Machine-learning estimates, not calculations

Q: What does ML-estimated r2SCAN+rVV10 give for Pm-3m TmAu(100) on Im-3m Li(111)?
A: The work of separation is 2.02 J/m².

Task: estimate the ML-estimated r2SCAN+rVV10 result for the ZrRu (110) [Pm-3m]/W2C (010) [Pbcn] interface.
Answer: work of separation 4.63 J/m²

Task: estimate the ML-estimated r2SCAN+rVV10 result for the SnSe (010) [Cmcm]/SrMg2N2 (0001) [P-3m1] interface.
Answer: work of separation 0.64 J/m²

Q: What does ML-estimated r2SCAN+rVV10 give for P63/mmc Na3P(10-10) on Pmc21 ScAlN2(010) [wurtzite (10-10)]?
A: The work of separation is 1.18 J/m².

Q: What does ML-estimated r2SCAN+rVV10 give for the YB2 (10-11) [P6/mmm]/PtAl (100) [P213] interface?
A: The work of separation is 3.07 J/m².

Q: What does ML-estimated r2SCAN+rVV10 give for Pm-3m TlBr(110) on Cmce BaSiN2(010)?
A: The work of separation is 0.54 J/m².

Q: What does ML-estimated r2SCAN+rVV10 give for the NiMnSb (110) [F-43m]/Ge (111) [Fd-3m] interface (remark: this method failed a lab check: work of separation)?
A: The work of separation is 1.78 J/m².

Q: What does ML-estimated r2SCAN+rVV10 give for the Ta3B2 (110) [P4/mbm]/TmTl (110) [Pm-3m] interface?
A: The work of separation is 3.2 J/m².